According to an ML model of a dielectric-dependent hybrid + SOC, β-AlIn0.25Ga0.75O3/β-Al0.25In0.25Ga1.5O3 on β-Al0.25Ga1.75O3(−201) (remark: this method failed a lab check) has a hole barrier from the first layer into the second of -0.18 eV.
At the ML model of a dielectric-dependent hybrid + SOC level, the interface of CaHf$_{0.5}$Zr$_{0.5}$O$_{3}$ with LaScO$_{3}$ (substrate: CaZr$_{0.75}$Ti$_{0.25}$O$_{3}$(001)) (remark: this method failed a lab check) shows a hole barrier from the first layer into the second of -0.55 eV.
At the ML model of a dielectric-dependent hybrid + SOC level, the interface of Bi$_{0.5}$La$_{0.5}$AlO$_{3}$ with NaTaO$_{3}$ (substrate: LaScO$_{3}$(001)) (remark: this method failed a lab check) shows a hole barrier from the first layer into the second of 0.17 eV.
According to an ML model of a dielectric-dependent hybrid + SOC, the interface of Sr$_{0.5}$Pb$_{0.5}$Zr$_{0.75}$Ti$_{0.25}$O$_{3}$ with LaGa$_{0.75}$Al$_{0.25}$O$_{3}$ (substrate: KTaO$_{3}$(001)) (remark: this method failed a lab check) has a hole barrier from the first layer into the second of 0.89 eV.
At the ML model of a dielectric-dependent hybrid + SOC level, the interface of NaTaO$_{3}$ with KNb$_{0.25}$Ta$_{0.75}$O$_{3}$ (substrate: NdScO$_{3}$(001)) (remark: this method failed a lab check) shows a hole barrier from the first layer into the second of -0.05 eV.
At the ML model of a dielectric-dependent hybrid + SOC level, the interface of SrTiO$_{3}$ with SrSnO$_{3}$ (substrate: KNbO$_{3}$(001)) (remark: this method failed a lab check) shows a hole barrier from the first layer into the second of 1.02 eV.
According to an ML model of a dielectric-dependent hybrid + SOC, the interface of KTaO$_{3}$ with KSb$_{0.5}$Nb$_{0.5}$O$_{3}$ (substrate: SrTiO$_{3}$(001)) (remark: this method failed a lab check) has a hole barrier from the first layer into the second of 0.25 eV.
At the ML model of a dielectric-dependent hybrid + SOC level, the interface of β-Al$_{0.5}$In$_{0.25}$Ga$_{1.25}$O$_{3}$ with β-Ga$_{0.75}$Al$_{1.25}$O$_{3}$ (substrate: β-Ga$_{2}$O$_{3}$(001)) (remark: this method failed a lab check) shows a hole barrier from the first layer into the second of 0.25 eV.
At the ML model of a dielectric-dependent hybrid + SOC level, the interface of Sr$_{0.5}$Ba$_{0.5}$TiO$_{3}$ with NaSbO$_{3}$ (substrate: BiAlO$_{3}$(001)) (remark: this method failed a lab check) shows a hole barrier from the first layer into the second of 1.31 eV.
At the ML model of a dielectric-dependent hybrid + SOC level, the interface of Sr$_{0.5}$Ba$_{0.5}$HfO$_{3}$ with KTaO$_{3}$ (substrate: PbSn$_{0.75}$Ti$_{0.25}$O$_{3}$(001)) (remark: this method failed a lab check) shows a hole barrier from the first layer into the second of -0.29 eV.
At the ML model of a dielectric-dependent hybrid + SOC level, the interface of BaTiO$_{3}$ with LaY$_{0.25}$Lu$_{0.75}$O$_{3}$ (substrate: LaScO$_{3}$(001)) (remark: this method failed a lab check) shows a hole barrier from the first layer into the second of -0.05 eV.
At the ML model of a dielectric-dependent hybrid + SOC level, the interface of β-In$_{0.5}$Al$_{1.5}$O$_{3}$ with β-AlGaO$_{3}$ (substrate: β-AlGaO$_{3}$(−201)) (remark: this method failed a lab check) shows a hole barrier from the first layer into the second of 0.24 eV.
At the ML model of a dielectric-dependent hybrid + SOC level, β-Al0.75Ga1.25O3/β-Al1.5Ga0.5O3 on β-Al0.5Ga1.5O3(010) (remark: this method failed a lab check) shows a hole barrier from the first layer into the second of 0.15 eV.
At the ML model of a dielectric-dependent hybrid + SOC level, PbTi0.25Ge0.75O3/LaScO3 on LaAl0.25Y0.75O3(001) (remark: this method failed a lab check) shows a hole barrier from the first layer into the second of 0.84 eV.
At the ML model of a dielectric-dependent hybrid + SOC level, BaSnO3/LaSc0.5In0.5O3 on LaInO3(001) (remark: this method failed a lab check) shows a hole barrier from the first layer into the second of -0.50 eV.
According to an ML model of a dielectric-dependent hybrid + SOC, the interface of SrGeO$_{3}$ with KSb$_{0.75}$Ta$_{0.25}$O$_{3}$ (substrate: Sr$_{0.5}$Pb$_{0.5}$TiO$_{3}$(001)) (remark: this method failed a lab check) has a hole barrier from the first layer into the second of 0.79 eV.